Ga3SiNi3Pd8 (space group R-3m) by ML-DFT-r2SCAN => reflectance (633 nm) 60 %
Hf7B6N3 (space group Cmmm) by ML-DFT-r2SCAN => permittivity at 633 nm (ε2) 16
intermetallic Sc2Ti3Mn20Rh25 (space group P4/mmm) by ML-DFT-r2SCAN => absorption of a small sphere in water (400 to 700 nm) 13 μm²/μm³
PdSb4Ga4 (space group I4/m) by ML-DFT-r2SCAN => lowest plasma frequency 2.8 eV